Estimates, from a fitted model

Columns: ML-estimated electron affinity [eV]; ML-estimated indentation hardness [GPa]; ML-estimated elastic modulus [GPa]; ML-estimated T_m [K]
Br3CGeH6N, 3.25 0.89 13.3 422
Zr0.8245Nb0.1455Se2, 5.15 1.86 54 1608
CdZnO4C4N4, 2.29 3.11 39.3 731
Eu2Sc2S5, 3.54 3.05 95 1855
Fe2AlBr9, 5.00 1.11 15.9 505
Na2BaGeO4 (P3_1, #144), 0.80 3.82 81 1604
HgH4C3SN3Cl, 3.17 0.97 15.3 426
Zn1.94Pb0.06N2, 3.96 6.4 156 1395
N0.99Ga0.01HS (Pnma, #62), 3.74 0.81 14.5 339
SnSH5N2Br3, 3.77 0.74 17.7 498
Os0.96Ti0.04S2, 4.95 15.5 299 1875
CsK2P, 0.87 0.78 18.8 851
Br2O5 (dibromine pentoxide), 3.87 1.58 28.3 378
Sn0.51In0.49La2Te4, 3.60 2.30 55 1411
K2AgC3N3O3, 1.76 1.29 19.8 543
CH6NPdCl3, 3.93 1.26 16.6 443
SnInNaSe4, 4.20 1.47 22.8 886
RbSnBr3, 3.34 0.434 20.2 603
Zn3Mg10As2N12, 1.98 8.3 176 1626
Dy2K2Se7 (C2/c, #15), 2.62 1.69 40.8 1202
Zn1.32Sn0.68N2, 4.34 8.8 183 1601